Values estimated by a neural network for known or invented materials:

Formula  Space group  Case  Method  Remark  Result
SiO2/HfO2 (amorphous, oxide dipole layer with Zr/Th = 75/25)  -  -  ML-r2SCAN  a learned potential made the glass; this method failed a lab check; the HfO2 is largely crystalline  ΔVt -0.177 V
Pr2PH8Br8N  I41/a  -  ML-r2SCAN  -  m_h* 4.6 m_e
Cr4P2Zn (0001)  P-6m2  -  an ML model of the study of adsorption in HSE06 (starting from r2SCAN's structures)  -  E_ads(F) from HSE06 -1.37 eV
Ca4Cd3Ge2Mg3S20Ti3  P2_12_12_1  -  ML-r2SCAN  -  average electron effective mass 2.9 m_e
niobium pentoxide (110)/strontium(111) interface  -  -  ML-r2SCAN+rVV10 with HSE06 band edges  -  barrier height Φ_Bn 0.29 eV
Ho2O2Se (0001)  P-3m1  from the bulk band edges  ML-HSE06  4f levels left out  VBM depth below vacuum 5.07 eV
ordered In0.75Ga0.25P  I-42m  -  ML-r2SCAN  -  clamped-ion permittivity ε_∞ computed with the r2SCAN functional 9.6
K6LaSb3 (101)  Immm  -  ML-r2SCAN  -  VBM depth below vacuum 2.38 eV